A fitted model's guesses for real and hypothetical materials (not calculations)

ML-r²SCAN with HSE06 band edges gives a substitutional F impurity at the O site in ThCa2Si8O20 [I422, no. 97] (growth conditions giving the lowest defect formation energy) (remark: further charges may be stable) a formation energy with Fermi level in mid gap of 0.2 eV.